Calculated results with some random noise added

- zircon-type ZrSiO4 in I4_1/amd, diffusion of interstitial Sn, q=0: approximate r²SCAN migration barrier (along [0 0 1]) 0.19 eV
- 2H-tungsten diselenide in P6_3/mmc, complex of the W vacancy and the Se vacancy (V_W–V_Se): approximate HSE (remark: a lower state of v_Se–v_W(-1) may be missing) transition level above valence band (0/-1) 1.04 eV
- β-Ga2O3 in C2/m, Ca on Ga's site next to Zn on Ga's site: approximate HSE binding energy (positive if they attract) (Ca_Ga(0) + Zn_Ga(0) → Ca_Ga–Zn_Ga(0)) 0.4 eV
- bixbyite In2O3 in Ia-3, Mg on In's site next to Zn on In's site: approximate HSE (remark: the host may rearrange around Mg_In–Zn_In(+1)) transition level above valence band (+1/0) 1.25 eV